Neither calculated nor measured, every value below is a machine-learned model's estimate of what the named method would find. Some random noise has been added.

Evaluating the binding energy E_b (neutral defects, > 0 is attractive) for Br on Ge's site next to interstitial Nb in zinc-blende SiGe (F-43m, an ordered alloy) with ML-predicted HSE gives 1.88 eV.
In the ML-predicted HSE description of the gold–lithium complex (Au(Si)–Li(Si)) in zinc-blende SiGe (F-43m, modeled as an ordered alloy), the association energy for neutral defects (energy cost of separating the pair) is 0.8 eV.
Density functional theory with ML-predicted HSE puts the capture energy (drop in energy on adding one neutral interstitial to the neutral cluster) for the H_i defect trapped by a vacancy decorated with one Te on adjacent substitutional sites in diamond-cubic Ge (Fd-3m) at about 2.0 eV.
For Cu on Ge's site next to interstitial Fe in diamond-cubic Ge (Fd-3m), the pair binding energy (positive = bound) for neutral pair from neutral constituents at the ML-predicted HSE level of theory is about 1.3 eV.
System: a nearest-neighbor Sc_i–N_Si pair in zinc-blende Si0.5Ge0.5 (No. 216, compositionally ordered alloy); functional: ML-predicted HSE; binding energy of the complex (neutral defects, positive = bound): 2.4 eV.
Question: For interstitial Co next to interstitial Mo in diamond-cubic Ge (Fd-3m), what is the pairing energy (neutral defects, isolated defects minus complex) in ML-predicted HSE? Answer: about 1.0 eV.
The ML-predicted HSE value of the incremental interstitial binding energy for a dopant-vacancy complex of composition P4V in Ge after capturing an extra Ta atom between lattice sites (remark: all defects neutral) is 3.57 eV.
For a Co_Ge-Ni_i pair in diamond-cubic germanium, ML-predicted HSE gives the binding energy of the complex (neutral pair from neutral constituents, > 0 is attractive) as 1.4 eV.
Checked the ML-predicted HSE binding energy of the complex for neutral pair from neutral constituents (energy released on pairing) for Ru_{i}–Te_{Ge} in diamond-cubic Ge and got about 1.1 eV.
At the ML-predicted HSE level, the binding energy E_b (energy released on pairing) for neutral defects for the Sc_Si-Al_i associate in diamond cubic Si is 2.3 eV.
